Estimates, from a fitted model

compound | ML-estimated atomic volume Ω [Å³ per atom]
Cl2Co4H6N2OV 10.82
Ag3BiO4 14.79
As2Ba2H4O9 13.02
AsBiCu2O6 12.90
Ce4O7Se3Si2 16.81
Nb3O13Rb3Si2 14.31
Li4Mn3Mo3Na2O16 12.25
Cl6Te 30.0
CoH13C5.92B0.08N2Cl3 10.71
H8MnNa4O22P6 10.90
S1.16Se0.84Zr 23.7
C2/c Hg2TaO 16.90
Eu4OSb2 29.3
H6NiC4Br2O2 12.91
In0.7Tm0.3Ag1.75Sb5.75Se11 26.3
CdI4Ru2S2 28.5
Al0.85Cr0.15F2.62O0.49H0.49 10.60
Fe2.925Ca0.081Mg0.069Al1.9Si2.85Ge0.15O12 9.61
Ag0.01Na0.99S 22.8
CuTe0.9S0.1 21.7
Dy3FO10Sn3 12.58
Nd0.6Ca4.4Ge4 25.9
C5Cl3MnO5Ru 19.20
CaCd3O12Te4 15.65
CdPH9C3Br2 13.38
BrITi 29.0
AgBaGaS9Zr3 22.5
MnO4Sc2 12.14
Al2Sn6Yb5 25.5
Cl3Mg8S10 20.2
AsNiTe 18.66
Fe1.2Rh1.8Ni5 11.88